compound	space group	system	method	remark	result
Fm-3m Co2FeAl(100) on C2/m AlNbO4(20-1), fit 2	-	-	ML-r²SCAN+rVV10	this method failed a lab check	work of separation (WoS) 1.33 J/m2
film of zinc-blende AlSb(110) on orthorhombic Cd2GeAs4(001), coincidence cell 3	-	-	ML-r²SCAN+rVV10	this method failed a lab check	work of separation (WoS) 0.69 J/m2
Cr3Ge (chromium germanide)	P42/n	migration of the Cr vacancy, path: the easiest	ML-r²SCAN on a learned potential's paths	-	Em 1.11 eV
tetragonal Zr3GeO8(001)/rhombohedral NaInS2(10-14) heterointerface	-	-	ML-r²SCAN+rVV10 with HSE06 band edges	-	valence-band edge of the film above that of the substrate -2.08 eV
CoCrSe2	P-4m2	-	ML-DFT-HSE06	-	predicted band-gap energy 0.54 eV
NpPS4	I41/acd	-	ML-DFT-r2SCAN	-	electron effective mass 11.4 m0
Al2CuSi2P5	C2	-	ML-DFT-r2SCAN	-	predicted band-gap energy 1.06 eV
cubic KBr(110)/cubic Si(110) heterointerface, coincidence cell 2	-	-	ML-r²SCAN+rVV10 with HSE06 band edges	-	valence-band edge of the film above that of the substrate -3.23 eV
AgZn3InS5	P1	-	ML-r²SCAN+rVV10	-	predicted band-gap energy 1.75 eV
SnLa2O2S3	Pnma	-	ML-DFT-r2SCAN	-	αV/3 at room temperature 12.7 10⁻⁶/K
amorphous Si65Ta35 oxynitride with 27% N	-	-	ML-DFT-r2SCAN	a learned potential made the glass	predicted Eg (with band tails) 2.50 eV
Rb2BaSnTe4 (rubidium barium tin telluride)	I-42m	-	ML-r²SCAN+rVV10	-	incompressibility 19.1 GPa
a-AlGeAsTe (atomic ratio Al:Ge:As:Te = 13:31:9:47)	-	-	ML-DFT-r2SCAN	a learned potential made the glass	εs 21.7
interface of Pb0.5Ba0.5ZrO3 with BaTiO3, coherently strained to (001)-oriented Ba0.5Pb0.5SnO3	-	-	an ML model of a dielectric-dependent hybrid with spin–orbit coupling	this method failed a lab check	conduction-band edge of the second layer above that of the first layer -1.42 eV
AgPdNbO4 (silver palladium niobium oxide)	Pmna	-	ML-DFT-r2SCAN	-	predicted band-gap energy 0.90 eV
LiTl3Zr2Se6 (lithium thallium zirconium selenide)	C2/m	-	ML-DFT-r2SCAN	-	hole effective mass 0.300 m0